Estimated by a model fitted to DFT

Crystal & Space group & Case & Theory & Remark & Result \\
\hline
4H-silicon carbide & - & Se-As pair (Se$_{\mathrm{Si}}$–As$_{\mathrm{Si}}$) & surrogate HSE06 hybrid DFT & - & complex binding energy (positive if bound) for neutral pair from neutral constituents 0.32 eV \\
periclase (magnesium oxide) & - & H-Cu pair (H$_{\mathrm{i}}$–Cu$_{\mathrm{i}}$) & estimated HSE06 hybrid DFT & shallow levels aren't counted & (0/2-) level relative to the valence band maximum 6.39 eV \\
zinc-blende ZnS & - & N-Sb pair (N$_{\mathrm{i}}$–Sb$_{\mathrm{Zn}}$) & ML-HSE06 hybrid DFT & shallow levels aren't counted & (0/-) level's depth below the conduction band minimum 0.36 eV \\
zinc-blende gallium arsenide & - & vanadium interstitial migration, +1 charge state & surrogate r2SCAN meta-GGA & - & migration barrier 0.95 eV \\
cubic scandium oxide & Ia$\bar{3}$ & Cl-Al pair (Cl$_{\mathrm{O}}$–Al$_{\mathrm{Sc}}$) & ML-predicted HSE06 hybrid DFT & shallow levels aren't counted & (+/0) level relative to the valence band maximum 5.18 eV \\
m-hafnium oxide & - & O-Y pair (O$_{\mathrm{i}}$–Y$_{\mathrm{Hf}}$) & surrogate HSE06 hybrid DFT & shallow levels aren't counted & (+/0) level relative to the valence band maximum 1.2 eV \\
wurtzite AlN & P63mc & La on Al's site next to a vacancy of N & ML-estimated HSE06 hybrid DFT & shallow levels aren't counted & (2+/+) level relative to the valence band maximum 1.44 eV \\
GaN & P63mc & As migration by the vacancy mechanism, wurtzite, on Ga's site, paired with a vacancy of Ga, charge -1 & ML-predicted r2SCAN meta-GGA & - & migration barrier 2.81 eV \\
rhombohedral lanthanum aluminate & - & H interstitial migration, +1 charge state & ML-estimated HSE06 hybrid DFT & - & migration barrier 0.52 eV \\
zircon-type hafnium silicate & - & vacancy-Cd pair (V$_{\mathrm{Hf}}$–Cd$_{\mathrm{Si}}$) & ML-predicted HSE06 hybrid DFT & shallow levels aren't counted & (2-/3-) level relative to the valence band maximum 2.36 eV \\
rutile germanium dioxide & P4$_2$/mnm & Sn-B pair (Sn$_{\mathrm{Ge}}$–B$_{\mathrm{Ge}}$) & ML-estimated HSE06 hybrid DFT & shallow levels aren't counted & (+/0) level relative to the valence band maximum 0.17 eV \\
orthorhombic disilicon dinitride oxide & - & C interstitial migration, +2 charge state & estimated HSE06 hybrid DFT & - & migration barrier 1.43 eV \\
InGaZnO$_4$ (IGZO) & P2/m & W-Ca pair (W$_{\mathrm{In}}$–Ca$_{\mathrm{Zn}}$), alloy with ordered site occupancy & ML-predicted HSE06 hybrid DFT & shallow levels aren't counted & (2+/+) level relative to the valence band maximum 2.62 eV \\
fluorite-type calcium fluoride & - & V$_{\mathrm{Ca}}$-mediated Sr$_{\mathrm{Ca}}$ diffusion, -2 charge state & estimated r2SCAN meta-GGA & - & migration barrier 2.5 eV \\
CuAu-I ordered InGaAs$_2$ & - & N-F pair (N$_{\mathrm{i}}$–F$_{\mathrm{i}}$), alloy with ordered site occupancy & ML-estimated HSE06 hybrid DFT & - & complex binding energy (positive if bound) for E$_F$ at the VBM 0.71 eV \\
zinc-blende SiGe & F$\bar{4}$3m & Sn-Mn pair (Sn$_{\mathrm{Ge}}$–Mn$_{\mathrm{Si}}$), alloy with ordered site occupancy & ML-estimated HSE06 hybrid DFT & - & complex binding energy (positive if bound) for Mn$_{\mathrm{Si}}$[+] + Sn$_{\mathrm{Ge}}$[0] ⇌ (Mn$_{\mathrm{Si}}$–Sn$_{\mathrm{Ge}}$)[+] 0.24 eV \\